Estimates, from a fitted model

For each compound: ML-estimated lattice constant a [Å]; ML-estimated formation enthalpy [eV/atom]; ML-estimated θ_D [K]; ML-estimated highest phonon frequency [cm⁻¹]
ScC2 [I4/mmm], 3.312 -0.29 523 1640
tetragonal SAg₂Pb₂ [I4/mmm], 5.712 -0.14 129 224
CaRu₄P₁₂ skutterudite, 7.95 -0.63 581 501
tetragonal CsSr₂Nb₃S₁₀ [P4/mmm], 5.954 -1.47 242 451
tetragonal Ag₃AuO₃ [P4₂/mnm], 7.62 -0.16 172 591
cubic Cs₄F₃Br₃S₁₂ [Pm3̄n], 10.28 -0.94 139 619
cubic Cd₀.₉₆₇Ga₀.₀₀₆₆Al₀.₀₁₅₄Cr₂Se₄ [Fd3̄m], 11.11 -0.73 234 301
hexagonal Zr₅AlGe₃ [P6₃/mcm], 7.96 -0.87 390 355
cubic CeInMg₂ [Fm3̄m], 7.81 -0.34 238 229
tetragonal CrGaCoTe₄ [I4̄], 7.06 -0.35 196 262
hexagonal LiP₃Te₂O₁₂ [P6₃], 8.40 -2.01 375 1156
hexagonal LiPt₂Zn₃ [P6/mmm], 4.988 -0.56 282 337
rhombohedral BaCa₂P₂O₈ [R3̄], 5.442 -3.26 471 1102
LiYBi [P63mc], 4.534 -0.81 237 325
cubic Na₆NbAs₃S [P2₁3], 9.57 -0.73 255 358
GdSbS4 [I41/acd], 9.07 -1.09 248 398
ErCu3(OH)6Cl3 [P-3m1], 6.96 -1.38 335 2705
cubic Ir₀.₅₈Cl₀.₂₇I₀.₀₉S₂ [Pa3̄], 9.09 -0.43 274 481
ErTi0.9Y0.1Si [P4/nmm], 4.050 -0.71 339 319
hexagonal SrPd₂Al₉ [P6/mmm], 8.34 -0.45 392 369
hexagonal Mn₂S [P6₃/mmc], 4.124 -0.53 399 365
trigonal Ba₂SrSb₂ [P3̄m1], 5.794 -1.17 163 128
cubic InSb₀.₂₉P₀.₇₁ [F4̄3m], 6.028 -0.28 260 311
LiTcS4 [I41/a], 7.31 -0.66 259 505
cubic YbAl₂₀As₂ [Fd3̄m], 13.15 -0.19 401 381
Ni2Cu3Ge [P63/mmc], 4.439 -0.14 350 286
cubic Sr₂AgClO₆ [Fm3̄m], 6.98 -1.47 288 881
Cs2LiLaCl6 [Fm-3m], 10.27 -2.50 185 270
RhPd2Ge [Fm-3m], 6.62 -0.46 261 223
cubic Ni₀.₃₈Zn₁.₆₂O [Pn3̄m], 5.780 -1.17 321 523
tetragonal AlNiBr₄ [I4̄], 6.60 -1.07 148 415
BInBi2 [I-42d], 6.303 0.25 169 491